These calculated values have been blurred a little, so none is exact

At the approximate HSE06 level, a lithium substitutional on gallium neighboring a zinc substitutional on gallium (Li_{Ga}–Zn_{Ga}) in β-gallium sesquioxide shows a binding energy (positive if they attract) (Fermi level at mid-gap) of -0.8 eV.

At the approximate HSE06 level, a magnesium substitutional on gallium neighboring a tin substitutional on gallium (Mg_{Ga}–Sn_{Ga}) in wurtzite gallium mononitride shows a binding energy (positive if they attract) (Fermi level at the valence band's top) of 0.3 eV.

At the approximate HSE06 level, a vacant oxygen site neighboring an interstitial hydrogen atom (Va_{O}–H_{i}) in o-hafnium(IV) oxide (space group Pca21, no. 29) shows a binding energy (positive if they attract) (v_O(0) + H_i(-1) → v_O–H_i(-1)) of 0.47 eV.

According to approximate HSE06, a carbon substitutional on oxygen neighboring a tantalum substitutional on hafnium (C_{O}–Ta_{Hf}) in ordered Hf0.5Zr0.5O2 (space group Pc, no. 7) (alloy with ordered site occupancy) has a binding energy (positive if they attract) (C_O(-2) + Ta_Hf(+1) → C_O–Ta_Hf(-1)) of 1.33 eV.

At the approximate HSE06 level, an indium substitutional on gallium neighboring a vacant gallium site (In_{Ga}–Va_{Ga}) in zinc-blende gallium monoarsenide (space group F-43m, no. 216) (remark: In_Ga–v_Ga can rearrange into a lower defect; v_Ga can rearrange into a lower defect) shows a binding energy (positive if they attract) (In_Ga(0) + v_Ga(-2) → In_Ga–v_Ga(-2)) of 0.34 eV.

At the approximate HSE06 level, a phosphorus substitutional on carbon neighboring silicon on the carbon site (P_{C}–Si_{C}) in 4H-carborundum shows a transition level above valence band (+2/+1) of 0.05 eV.

According to approximate HSE06, an interstitial hydrogen atom (H_{i}) in alpha-germanium has a transition level above valence band (+1/-1) of -0.12 eV.

According to approximate HSE06, a zirconium substitutional on lanthanum neighboring a vacant lanthanum site (Zr_{La}–Va_{La}) in hexagonal lanthanum sesquioxide (remark: the host may rearrange around Zr_La–v_La(+1); the host may rearrange around Zr_La–v_La(0)) has a transition level below conduction band (+1/0) of 4.57 eV.

At the approximate HSE06 level, a gallium substitutional on aluminum neighboring a nitrogen substitutional on oxygen (Ga_{Al}–N_{O}) in α-aluminum(III) oxide (space group R-3c, no. 167) (remark: Ga_Al–N_O(+4) may not be converged; N_O(+4) may not be converged) shows a binding energy (positive if they attract) (Ga_Al(0) + N_O(+4) → Ga_Al–N_O(+4)) of 0.27 eV.

According to approximate HSE06, an aluminum substitutional on silicon neighboring an oxygen substitutional on nitrogen (Al_{Si}–O_{N}) in beta-trisilicon tetranitride (remark: the host may rearrange around O_N(0)) has a binding energy (positive if they attract) (between neutral defects) of 4.91 eV.

According to approximate HSE06, a nitrogen substitutional on oxygen neighboring a silicon substitutional on zirconium (N_{O}–Si_{Zr}) in m-zirconium(IV) oxide has a binding energy (positive if they attract) (between neutral defects) of 0.54 eV.

At the approximate HSE06 level, a gallium substitutional on indium neighboring a vacant indium site (Ga_{In}–Va_{In}) in c-diindium trioxide shows a binding energy (positive if they attract) (Ga_In(0) + v_In(-1) → Ga_In–v_In(-1)) of -0.13 eV.

At the approximate HSE06 level, F on O's site next to a vacancy of Zn in wurtzite ZnO (space group P63mc) shows a binding energy (positive if they attract) (Fermi level at the conduction band's bottom) of 1.82 eV.

According to approximate r2SCAN, the sulfur–vacancy pair moving on the nitrogen sublattice in zinc-blende boron nitride (q=+2) has a migration barrier (in all three dimensions) of 7.7 eV.

According to approximate r2SCAN, F migration by the interstitial mechanism in WSe2 (space group P63/mmc) (bulk 2H, charge -1) (remark: r2SCAN's barrier changed by -0.10 eV from the smaller supercell to the larger, so it may not be converged in the cell's size) has a migration barrier (within the (0 0 1) plane) of 1.58 eV.

At the approximate r2SCAN level, the fluorine–vacancy pair moving on the oxygen sublattice in rhombohedral lanthanum aluminium oxide (q=+1) (remark: At the highest saddle the closed shell isn't the lowest electronic state) shows a migration barrier (in all three dimensions) of 3 eV.